# A fitted model's guesses for known or invented materials (not first-principles results)

an ML model of a dielectric-dependent hybrid+SOC gives the β-Al0.25In0.5Ga1.25O3–β-AlIn0.5Ga0.5O3 heterointerface, (001) orientation, at the in-plane lattice constant of β-Al0.5In0.25Ga1.25O3 (remark: this method failed a lab check) a hole barrier from β-Al0.25In0.5Ga1.25O3 into β-AlIn0.5Ga0.5O3 of 0.17 eV.
ML-r²SCAN+rVV10 with HSE06 band edges predicts that γ-AgI(110) contacted by 1T'-MoTe2(001) (remark: this method failed a lab check) has an n-type barrier height of 1.26 eV.
ML-HSE06 hybrid DFT predicts that MnRuF6 (010) (space group P-1) (from the bulk band edges) has an E_vac − E_VBM of 8.03 eV.
ML-r2SCAN meta-GGA predicts that Ba3SeS2 (space group P-3m1) (remark: without LO-TO splitting) has a highest Γ-point phonon frequency of 217 cm-1.